Surrogate-model predictions for possibly hypothetical materials (not calculations)

[ML-HSE06 + SOC] In0.125Ga0.875As0.5625P0.4375/GaP0.1875As0.8125, (001) orientation, at the in-plane lattice constant of Si0.59375Ge0.40625 (remark: this method failed a lab check): conduction band step from In0.125Ga0.875As0.5625P0.4375 to GaAs0.8125P0.1875 = 0.02 eV